Values estimated by a neural network for possibly hypothetical materials (not calculations).

Pt2ReSc4(001) in I4/mmm by ML-PBEsol -> surface energy 1.18 J/m2
GeO in Pca21 by ML-HSE06 -> estimated band gap 2.75 eV